Learned estimates of DFT results for real and hypothetical materials (not first-principles results).

C9H8Sb2O6 in P-1
functional: ML-r²SCAN+rVV10 shifted to the HSE06 gap
ideal solar conversion efficiency of a 0.5 micron thick PV cell without phonon-assisted absorption: 0 %

TiMoAl2 in P3m1
functional: ML-r²SCAN
ε<sub>2</sub> at 5 eV excluding the intraband (Drude) term: 10

BaHI(001)/ZnGeO<sub>3</sub>(0001) heterojunction
functional: ML-r²SCAN+rVV10 with HSE06 band edges
conduction band lineup (BaHI measured from ZnGeO<sub>3</sub>): 0.4 eV

Cs<sub>2</sub>ZrW<sub>3</sub>O<sub>12</sub> in P2<sub>1</sub>/c
functional: ML-r²SCAN
predicted SOC-corrected minimum direct gap: 3.5 eV